These calculated values have been blurred a little, so none is exact.

The electron barrier from the first layer into the second obtained with approximate HSE06 + SOC for Al0.8125Ga0.1875As/In0.3125Ga0.6875P on Al0.1875Ga0.8125As(001) is about 0.00 eV.
For reference, the approximate r2SCAN segregation energy at the deepest site for Y solute in Au at 900 K is about -0.56 eV.
Result for the GaAs1−xPx (x = 0.5625)/InxGa1−xAs (x = 0.0625) heterojunction (substrate: GaAs(001)), approximate HSE06 + SOC level, hole barrier from the first layer into the second: about -0.2 eV.
If you need the transition level above valence band (-2/-3) for Ca on Hf's site next to Ta on Hf's site in monoclinic HfO2 (P21/c), approximate PBE0 gives about 5.83 eV.
Approximate r2SCAN+rVV10 with HSE06 band edges valence offset (film less substrate) for InSe(0001) [P6_3/mmc] on top of orthorhombic Al2TiO5(010): about 3.32 eV.
Approximate r2SCAN puts the transition level above valence band (+1/0) for N on O's site next to interstitial H in Si2N2O (Cmc21) at -0.8 eV.
With exchange and correlation described by approximate HSE06, the binding energy (positive if they attract) (Fermi level at the host's own trapped hole's level) for the indium-titanium pair (In_Ga–Ti_Ga) in β-Ga2O3 is about -0.06 eV.
Modelling the carbon-carbon pair (C_O–C_O) in alpha-quartz SiO2 (P3_221) with approximate HSE06, one finds that the binding energy (positive if they attract) (Fermi level at mid-gap) is about 4.96 eV.
